Estimates, from a fitted model

For each compound: ML-estimated band gap energy [eV]; ML-estimated mean atomic volume [Å³ per atom]; ML-estimated thermal conductivity [W/m·K]; ML-estimated bulk modulus B [gigapascals]
Hg0.98Cd0.02In2S4 | 1.78, 23, 1.9, 75
Pb4SeI6 | 2.09, 38, 0.35, 19.0
Ag17 As3 O16 Se1 Te3 | 1.51, 16.2, 0.46, 57
Mg2As1.7P0.3O7 | 5.70, 11.7, 3.9, 106
Ni0.92Fe0.08O | 3.70, 9.2, 14, 194
Na1.8K0.2WO2F4 | 4.60, 14.3, 1.3, 32.3
CdCr1.94Fe0.06O4 | 2.56, 11.3, 7.5, 199
Cs0.15Sm2Cu0.85O4 | 1.91, 13.6, 3.4, 133
Ag1 In7 Li2 S4 Te8 | 1.29, 30, 0.76, 30.6
Al1.9Fe0.1O3 | 4.67, 9.1, 14, 225
Al0.9In0.1HO2 | 6.57, 7.7, 5.2, 139
SiHg2GeP4 | 1.46, 21, 2.9, 88
ZnCd2Se3 | 1.96, 26, 3.3, 56
B4 O9 Rb2 Si1 | 6.90, 12.8, 2.2, 52
Be2 Se4 Sn1 | 1.94, 22, 3.3, 45.9
Al2 As1 K3 P2 | 1.70, 27, 2.2, 27.7